Estimated by a model fitted to DFT

1. Pt2Ge(10-10) [P-62m]/ScPdSb(110) [F-43m]: estimated r²SCAN+rVV10 (remark: this method failed a lab check: work of separation) W_sep 2.6 J/m²